Estimated by a model fitted to DFT

When Be(0001) bonded to NaF(001) (rock salt type) is calculated with estimated r2SCAN+rVV10 (remark: this method failed a lab check: a work of adhesion's change between two substrates), the work of separation is 0.31 J/m². We ran estimated r2SCAN+rVV10 on Fm-3m Rb2Se(110) on F-43m CdTe(110) and found that its work of separation is 0.5 J/m². When I4/mcm W2B(101) on I41md NbP(001) is calculated with estimated r2SCAN+rVV10, the work of separation is 4.57 J/m². When the R-3m Ba3Nb2O8(0001)/Pnma BeAl2O4(100) interface is calculated with estimated r2SCAN+rVV10, the work of separation is 2.1 J/m². When Fm-3m LiI(110) on R-3m RbTbS2(10-14) is calculated with estimated r2SCAN+rVV10, the work of separation is 0.44 J/m². We ran estimated r2SCAN+rVV10 on the Fd-3m SrPd2(111)/P63/mmc La(0001) interface and found that its work of separation is 2.25 J/m². When the I4/mmm NbGa3(101)/Pnma NiSi(111) interface is calculated with estimated r2SCAN+rVV10, the work of separation is 3.08 J/m². We ran estimated r2SCAN+rVV10 on the R-3c Zr3O(10-11)/P63/mmc Mo2GaC(0001) interface and found that its work of separation is 3.68 J/m². We ran estimated r2SCAN+rVV10 on the Pm-3m AuZn(110)/C2/m Ta2Te3(20-1) interface and found that its work of separation is 0.69 J/m². When the P-6m2 TaN(10-10)/P4/nmm CuMnAs(001) interface is calculated with estimated r2SCAN+rVV10, the work of separation is 2.21 J/m². When the Pm-3n W(100)/P213 CoSi(100) interface is calculated with estimated r2SCAN+rVV10, the work of separation is 4.65 J/m². We ran estimated r2SCAN+rVV10 on I-42d AgGaTe2(101) on Fm-3m Ar(111) and found that its work of separation is 0.14 J/m².